Estimated by a model fitted to DFT

zinc-blende GaAs, Se_As substitution next to Si replacing an As atom by ML-predicted HSE06 => fixed-charge binding energy (q = 0) 0.28 eV
GaSb (space group F-43m), S migration by the interstitial mechanism, zinc-blende, charge 0 by ML-estimated HSE06 => long-range migration barrier 0.95 eV
wurtzite GaN, nearest-neighbour pair of the Cu_i defect and an interstitial Be atom by surrogate HSE06 (remark: shallow levels aren't counted) => ε(+3/+1) referenced to the valence band edge 1.9 eV
wurtzite AlN (space group P63mc), Fe on Al's site next to Zn on Al's site by surrogate HSE06 (remark: shallow levels aren't counted) => E(0/-1) − E_VBM 1.15 eV
monoclinic Ga2O3, Li occupying one Ga site with In occupying one Ga site as its nearest neighbour by estimated HSE06 (remark: shallow levels aren't counted) => +1/0 transition level relative to the CBM (downward) 3.13 eV
cubic BN, Na_B-F_i complex by estimated HSE06 (remark: shallow levels aren't counted) => -2/-3 level below the conduction band minimum 2.33 eV
4H-SiC, Ru_C-F_i pair by estimated HSE06 => reaction energy gain for Ru_C(+2) + F_i(+1) → Ru_C–F_i(+3) 1.81 eV
BeO (space group P63mc), P migration by the vacancy mechanism, wurtzite, on Be's site, paired with a vacancy of Be, charge -1 by ML-predicted r2SCAN => rate-limiting migration barrier 2.55 eV
Si-I, Fe_i defect directly beside a single N interstitial by surrogate HSE06 => binding energy associated with Fe_i(+1) + N_i(0) → Fe_i–N_i(+1) 1.27 eV
monoclinic HfO2, 1NN complex of the O interstitial with the La_Hf substitutional defect by estimated HSE06 (remark: shallow levels aren't counted) => thermodynamic charge transition level (-1/-3) from the valence band 2.69 eV
B1 MgO, Cd on the Mg site paired with a Mg vacancy by ML-predicted HSE06 (remark: shallow levels aren't counted) => thermodynamic charge transition level (-1/-2) from the valence band 1.79 eV
germanium, C_i-Li_i complex by surrogate HSE06 => neutral-state association energy 1.03 eV
hafnon (HfSiO4), titanium atom occupying a hafnium site beside a germanium atom occupying a hafnium site by ML-HSE06 (remark: shallow levels aren't counted) => ε(+1/0) above the valence band maximum 0.32 eV
zinc-blende GaP, O_int carrying total charge -2 by ML-r2SCAN => migration barrier 1.79 eV
Hf0.5Zr0.5O2 in hafnia's polar orthorhombic form, with Hf and Zr in alternate (001) planes, Fe_Zr substitutional defect adjacent to interstitial Cr by ML-estimated HSE06 => binding energy for Fe_Zr(-1) + Cr_i(+3) → Fe_Zr–Cr_i(+2) 1.23 eV
bixbyite Sc2O3, magnesium at a scandium site paired with an Y_Sc substitution by ML-HSE06 (remark: shallow levels aren't counted) => transition level above valence band (0/-1) 0.75 eV
quartz (SiO2) (space group P3221), interstitial K atom adjacent to Te occupying one O site by surrogate HSE06 => E_B (neutral) 1.46 eV
rutile SnO2 (space group P42/mnm), single Mn interstitial and substitutional Ge on the Sn site on neighbouring sites by ML-HSE06 (remark: shallow levels aren't counted) => +1/0 thermodynamic level (from VBM) 2.83 eV
rhombohedral LaAlO3 (space group R-3c), complex of a single Mg atom replacing La and Mo at a site normally held by Al at nearest-neighbour separation by surrogate HSE06 (remark: shallow levels aren't counted) => transition level below conduction band (+2/+1) 2.82 eV
CuAu-type InGaAs2, Cl_i-Li_i pair, an ordered alloy by surrogate HSE06 (remark: shallow levels aren't counted) => (+2/0) level measured from the valence band maximum 0.14 eV
SrTiO3 (space group I4/mcm), diffusing Lu interstitials in charge state +3, tetragonal by ML-predicted r2SCAN => migration barrier 1.97 eV
anatase TiO2 (space group I41/amd), nearest-neighbour configuration of I substituting for O and one Ga atom in place of a host Ti atom by ML-estimated HSE06 => binding energy with pair and constituents neutral 3.51 eV
tetragonal GeO2, first-neighbour pair formed by C at a site normally held by Ge and a single I atom replacing O by ML-predicted HSE06 => pair binding energy at total charge +2 1.64 eV
hexagonal La2O3, C on the O site paired with the La vacancy by estimated HSE06 => reaction energy gain for C_O(0) + v_La(-3) → C_O–v_La(-3) 0.62 eV